Approximate values from a learned model for possibly hypothetical materials:

With an ML model of a learned potential, we obtain for a-SiAlTiOx (Si:Al:Ti = 49:46:5) a ρ of 2.47 g/cm³.
Calculations on a-Sb–Te–S (28 at.% Sb, 16 at.% Te and 56 at.% S) with an ML model of a learned potential yield a ρ of 4.27 g/cm³.
Calculations on a-SiLaOx (Si:La = 72:28) with an ML model of a learned potential yield a ρ of 3.43 g/cm³.
With an ML model of a learned potential, we obtain for amorphous Si86La7Ta7 oxynitride with 22% N a ρ of 3.15 g/cm³.
Calculations on a-Ga–Si–Sb (10 at.% Ga, 5 at.% Si and 85 at.% Sb) with an ML model of a learned potential yield a ρ of 5.56 g/cm³.
Calculations on amorphous As53Ge23Se13Sb11 with an ML model of a learned potential yield a ρ of 4.93 g/cm³.
Calculations on a-Si-Y-Ta-O-N (cation ratio Si:Y:Ta = 62:22:16, N/(N+O) = 0.29) with an ML model of a learned potential yield a ρ of 4.21 g/cm³.
Calculations on amorphous Si56Ta44 oxide with an ML model of a learned potential yield a ρ of 4.25 g/cm³.
Calculations on a-Si–Sb–Te–S (8 at.% Si, 14 at.% Sb, 19 at.% Te and 59 at.% S) with an ML model of a learned potential yield a ρ of 3.55 g/cm³.
Calculations on amorphous Ga12Sb19Te69 with an ML model of a learned potential yield a ρ of 5.77 g/cm³.
Calculations on a-Al-O-N (N/(N+O) = 0.28) with an ML model of a learned potential yield a ρ of 2.98 g/cm³.
With an ML model of a learned potential, we obtain for amorphous Al67As33 oxynitride with 24% N a ρ of 3.48 g/cm³.
With an ML model of a learned potential, we obtain for a-SiZnOx (Si:Zn = 61:39) a ρ of 2.80 g/cm³.
With an ML model of a learned potential, we obtain for a-Ga–Ge–As (19 at.% Ga, 65 at.% Ge and 16 at.% As) a ρ of 4.88 g/cm³.
Calculations on a-Sb–Se (81 at.% Sb and 19 at.% Se) with an ML model of a learned potential yield a ρ of 5.87 g/cm³.
Calculations on a-Al-Si-Y-O-N (cation ratio Al:Si:Y = 44:32:24, N/(N+O) = 0.21) with an ML model of a learned potential yield a ρ of 3.48 g/cm³.
With an ML model of a learned potential, we obtain for amorphous aluminum silicon yttrium scandium oxide (Y/(Al+Si+Y+Sc) = 0.09, Si/(Al+Si+Y+Sc) = 0.08, Sc/(Al+Si+Y+Sc) = 0.07) a ρ of 3.19 g/cm³.
Calculations on amorphous Sb68Al27Ta5 oxynitride with 35% N with an ML model of a learned potential yield a ρ of 5.03 g/cm³.
With an ML model of a learned potential, we obtain for a-Al-Si-Y-O-N (cation ratio Al:Si:Y = 64:28:8, N/(N+O) = 0.15) a ρ of 3.04 g/cm³.
With an ML model of a learned potential, we obtain for a-GaSiTiMgOx (Ga:Si:Ti:Mg = 66:17:9:8) a ρ of 3.79 g/cm³.
With an ML model of a learned potential, we obtain for a-Ge–As–Te–Se (14 at.% Ge, 48 at.% As, 16 at.% Te and 22 at.% Se) a ρ of 4.67 g/cm³.
Calculations on a-Ge–Si–Se (19 at.% Ge, 8 at.% Si and 73 at.% Se) with an ML model of a learned potential yield a ρ of 3.67 g/cm³.
With an ML model of a learned potential, we obtain for amorphous La62Si31Y7 oxynitride with 20% N a ρ of 5.33 g/cm³.
With an ML model of a learned potential, we obtain for a-SiSrMgLaOx (Si:Sr:Mg:La = 67:23:5:5) a ρ of 3.07 g/cm³.